Estimates for ideal, clean interfaces

[surrogate r2SCAN+rVV10] cubic SrZrO3(110) on top of rhombohedral RbErS2(10-14): ideal work of separation (W_sep) = 0.84 J/m2
[surrogate r2SCAN+rVV10] cubic Laves phase MgCu2(111) on top of tetragonal Cu2ZnSiTe4(001) (remark: this method failed a lab check: work of separation): ideal work of separation (W_sep) = 1.34 J/m2